{"compound": "two-layer HfTiTe4 slab", "method": "ML-r²SCAN+rVV10", "remark": "this method failed a lab check", "ideal work of separation [J m-2]": 0.34}
{"compound": "two-layer WSSe slab", "method": "ML-r²SCAN+rVV10", "remark": "this method failed a lab check", "ideal work of separation [J m-2]": 0.35}
{"compound": "bilayer FeCoTe4", "method": "ML-r²SCAN+rVV10", "remark": "this method failed a lab check", "ideal work of separation [J m-2]": 0.57}
{"compound": "two-layer InSb2S4Cl slab", "method": "ML-r²SCAN+rVV10", "remark": "this method failed a lab check", "ideal work of separation [J m-2]": 0.41}
{"compound": "two-layer LuSBr slab", "method": "ML-r²SCAN+rVV10", "remark": "this method failed a lab check", "ideal work of separation [J m-2]": 0.22}
{"compound": "bilayer OsS2 (group 160)", "method": "ML-r²SCAN+rVV10", "remark": "this method failed a lab check", "ideal work of separation [J m-2]": 0.45}
{"compound": "two-layer ZnPSe3 slab", "method": "ML-r²SCAN+rVV10", "remark": "this method failed a lab check", "ideal work of separation [J m-2]": 0.26}
{"compound": "two-layer CaHI slab", "method": "ML-r²SCAN+rVV10", "remark": "this method failed a lab check", "ideal work of separation [J m-2]": 0.23}
{"compound": "two-layer HgCdSbBr slab", "method": "ML-r²SCAN+rVV10", "remark": "this method failed a lab check", "ideal work of separation [J m-2]": 0.31}
{"compound": "two-layer NbS2Br2 slab", "method": "ML-r²SCAN+rVV10", "remark": "this method failed a lab check", "ideal work of separation [J m-2]": 0.22}
{"compound": "two-layer Zn2CuO2Cl2 slab", "method": "ML-r²SCAN+rVV10", "remark": "this method failed a lab check", "ideal work of separation [J m-2]": 0.28}
{"compound": "bilayer MnTi", "method": "ML-r²SCAN+rVV10", "remark": "this method failed a lab check", "ideal work of separation [J m-2]": 0.40}
{"compound": "bilayer TaS3", "method": "ML-r²SCAN+rVV10", "remark": "this method failed a lab check", "ideal work of separation [J m-2]": 0.34}
{"compound": "bilayer SnAl2Se4", "method": "ML-r²SCAN+rVV10", "remark": "this method failed a lab check", "ideal work of separation [J m-2]": 0.29}
{"compound": "two-layer PdPtTe4 slab", "method": "ML-r²SCAN+rVV10", "remark": "this method failed a lab check", "ideal work of separation [J m-2]": 0.57}
{"compound": "two-layer PdS2 slab", "method": "ML-r²SCAN+rVV10", "remark": "this method failed a lab check", "ideal work of separation [J m-2]": 0.40}